Estimated by a model fitted to DFT

Task: estimate the surrogate HSE06 result for a Ga-site vacancy complexed with an O-on-Ga antisite in β-Ga2O3.
Answer: pairing energy ((O_Ga-V_Ga)²⁺ from O_Ga⁺ + V_Ga⁺, positive if bound) 0.84 eV

Task: estimate the estimated HSE06 result for an O interstitial defect complexed with Br at the N position in wurtzite GaN.
Answer: pairing energy ((Br_N-O_i)²⁺ from Br_N²⁺ + O_i⁰, positive if bound) 0 eV

Q: What does ML-estimated HSE06 give for an O interstitial complexed with Al at the Hf position in monoclinic HfO2 [P2_1/c] (remark: shallow levels aren't counted)?
A: The (+/0) level relative to the valence band maximum is 1.38 eV.

Q: What does ML-HSE06 give for vanadium at the Si position complexed with Au at the C position in 4H-SiC?
A: The pairing energy ((Au_C-vanadium_Si)⁺ from Au_C⁰ + vanadium_Si⁺, positive if bound) is 1.51 eV.

Task: estimate the estimated HSE06 result for Hf on Mo's site next to O on S's site in 2H-MoS2 [P63/mmc].
Answer: pairing energy ((Hf_Mo-O_S)⁻ from Hf_Mo⁻ + O_S⁰, positive if bound) 0.51 eV

Task: estimate the ML-HSE06 result for P on Si's site next to Y on Si's site in alpha-quartz SiO2 [P3221] (remark: shallow levels aren't counted).
Answer: (0/2-) level relative to the valence band maximum 6.66 eV

Task: estimate the ML-estimated HSE06 result for an O interstitial complexed with Zn at the Al position in α-Al2O3 (remark: shallow levels aren't counted).
Answer: (0/-) level relative to the valence band maximum 1.93 eV

Task: estimate the ML-r²SCAN result for Fe_i migration in cubic SiGe [F-43m] (ordered zinc-blende, q = +2).
Answer: migration barrier 0.68 eV

Q: What does ML-estimated r²SCAN give for vacancy-assisted diffusion of substitutional Ge on Zn sites in cubic ZnTe [F-43m] (zinc-blende, q = 0)?
A: The migration barrier is 1.69 eV.

Task: estimate the surrogate HSE06 result for B on Si's site next to interstitial N in diamond cubic Si [Fd-3m].
Answer: pairing energy (EF at midgap, positive if bound) 1.16 eV

Task: estimate the surrogate HSE06 result for a Be interstitial defect complexed with Ti at the Al position in wurtzite AlN [P6_3mc].
Answer: pairing energy (EF at the VBM, positive if bound) -1.11 eV

Q: What does ML-predicted HSE06 give for In on Sr's site next to N on O's site in tetragonal SrTiO3 [I4/mcm]?
A: The pairing energy ((In_Sr-N_O)⁶⁺ from In_Sr⁺ + N_O⁵⁺, positive if bound) is 0.4 eV.

Q: What does surrogate HSE06 give for La at the Zn position complexed with Al at the Zn position in wurtzite ZnO?
A: The pairing energy (EF at the VBM, positive if bound) is -0.38 eV.

Q: What does ML-estimated HSE06 give for F on O's site next to interstitial Li in hexagonal La2O3 [P-3m1]?
A: The pairing energy (EF at the CBM, positive if bound) is 0.3 eV.

Task: estimate the surrogate HSE06 result for Be at the B position complexed with As at the N position in cubic BN [F-43m].
Answer: pairing energy ((As_N-Be_B)²⁺ from As_N²⁺ + Be_B⁻ + h⁺, positive if bound) 2.38 eV

Task: estimate the ML-estimated HSE06 result for a Ge-site vacancy complexed with Zr at the Ge position in alpha-quartz GeO2 [P3_121].
Answer: pairing energy (EF at midgap, positive if bound) 1.72 eV

Task: estimate the ML-HSE06 result for Ba on In's site next to Sb on Zn's site in InGaZnO4 [P2/m] (an ordered alloy) (remark: shallow levels aren't counted).
Answer: (2+/0) level relative to the valence band maximum 2.35 eV

Q: What does ML-estimated HSE06 give for Hf on Si's site next to a vacancy of N in Si2N2O [Cmc21]?
A: The pairing energy ((Hf_Si-V_N)³⁻ from Hf_Si²⁻ + V_N⁻, positive if bound) is 1.05 eV.

Q: What does ML-HSE06 give for a Ni interstitial defect complexed with F at the O position in monoclinic ZrO2 [P2_1/c]?
A: The pairing energy (neutral defects, positive if bound) is 0.53 eV.

Task: estimate the ML-r²SCAN result for vacancy-assisted diffusion of substitutional Cl on As sites in cubic GaAs [F-43m] (zinc-blende, q = +3).
Answer: migration barrier 2.36 eV

Q: What does ML-predicted r²SCAN give for Lu migration by the interstitial mechanism in TiO2 [I41/amd] (anatase, charge +3)?
A: The migration barrier is 1.45 eV.

Task: estimate the ML-predicted HSE06 result for a Cr interstitial defect complexed with a Be interstitial defect in Ge-I.
Answer: pairing energy (EF at the CBM, positive if bound) 1.07 eV

Task: estimate the ML-predicted HSE06 result for B on Mg's site next to Zr on Mg's site in MgO [Fm-3m] (remark: shallow levels aren't counted).
Answer: (0/-) level relative to the valence band maximum 5.93 eV

Q: What does ML-estimated r²SCAN give for N migration by the interstitial mechanism in GaP [F-43m] (zinc-blende, charge -1)?
A: The migration barrier is 1.46 eV.

Task: estimate the ML-HSE06 result for a K interstitial defect complexed with Ti at the Hf position in monoclinic ZrHfO4 [Pc] (modeled as an ordered alloy).
Answer: pairing energy (EF at the CBM, positive if bound) 0.42 eV

Q: What does estimated HSE06 give for a N-site vacancy complexed with Te at the N position in beta-Si3N4 [P6_3/m]?
A: The pairing energy ((Te_N-V_N)⁺ from Te_N⁺ + V_N⁰, positive if bound) is 1.36 eV.

Q: What does ML-estimated HSE06 give for Pt migration by the interstitial mechanism in YOF [R-3m] (rhombohedral, charge +2)?
A: The migration barrier is 1.98 eV.